formula & symmetry & method & result \\
\hline
As₂CsInS₇ & C2 & ML-r2SCAN+rVV10 & hole mass 2.07 m_e \\
C₆H₁₅BrN₃LiO₃ & P31c & ML-r2SCAN and r2SCAN+rVV10 & electronic permittivity 2.52 \\